Estimates for ideal, clean interfaces

Task: estimate the surrogate r2SCAN+rVV10 result for P63/mmc Ti3Al(10-10) on P63/mmc Co(10-11).
Answer: interface separation energy 4.76 J/m2

Task: estimate the surrogate r2SCAN+rVV10 result for tetragonal TiH$_{2}$ (101) covered by monoclinic TaSb$_{2}$ (001).
Answer: interface separation energy 2.35 J/m2

Q: What does surrogate r2SCAN+rVV10 give for Pm-3m CoAl(110) on Pm-3m TiRe(110)?
A: The interface separation energy is 4.93 J/m2.

Q: What does surrogate r2SCAN+rVV10 give for fcc Ag (111) covered by CsCl-type SmRh (100)?
A: The interface separation energy is 2.75 J/m2.

Q: What does surrogate r2SCAN+rVV10 give for tetragonal ZrO$_{2}$ (101) covered by orthorhombic IrSi (101) (remark: this method failed a lab check: work of separation)?
A: The interface separation energy is 1.29 J/m2.

Task: estimate the surrogate r2SCAN+rVV10 result for Ni(111) on Ta-ended TaB2(0001) (aluminium diboride structure) (remark: this method has passed no lab check, and failed one on pairs that react).
Answer: work of interfacial separation per unit area 5.34 J/m2

Q: What does surrogate r2SCAN+rVV10 give for zinc-blende ZnTe (110) covered by wolframite InNbO$_{4}$ (110)?
A: The interface separation energy is 0.54 J/m2.

Q: What does surrogate r2SCAN+rVV10 give for Fm-3m Ir(111) on R-3c GaF3(0001) (remark: this method failed a lab check: work of separation)?
A: The interface separation energy is 1.53 J/m2.

Task: estimate the surrogate r2SCAN+rVV10 result for rhombohedral SrNiF$_{6}$ (11$\bar{2}$0) covered by cubic CsH (100).
Answer: interface separation energy 1.12 J/m2

Task: estimate the surrogate r2SCAN+rVV10 result for tetragonal Mo$_{5}$Si$_{3}$ (110) covered by cubic Ni$_{3}$Ge (100).
Answer: interface separation energy 5.25 J/m2

Task: estimate the surrogate r2SCAN+rVV10 result for α-MoGe$_{2}$ (001) covered by cubic DyH$_{2}$ (110).
Answer: interface separation energy 2.12 J/m2

Task: estimate the surrogate r2SCAN+rVV10 result for V(110) on IrSi(011) (MnP structure) (remark: this method has passed no lab check, and failed one on pairs that react).
Answer: work of interfacial separation per unit area 4.64 J/m2

Q: What does surrogate r2SCAN+rVV10 give for orthorhombic FeP$_{2}$ (010) covered by cubic CaS (100)?
A: The interface separation energy is 0.47 J/m2.

Q: What does surrogate r2SCAN+rVV10 give for P42/mnm Ti2N(111) on Pm-3m TiIr3(110)?
A: The interface separation energy is 5.74 J/m2.

Task: estimate the surrogate r2SCAN+rVV10 result for I-42d CaGeN2(001) on Pa-3 SrN2O6(100).
Answer: interface separation energy 1.21 J/m2

Task: estimate the surrogate r2SCAN+rVV10 result for P4/mbm Nb3Si2(100) on Pm-3m TbMg(110).
Answer: interface separation energy 2.62 J/m2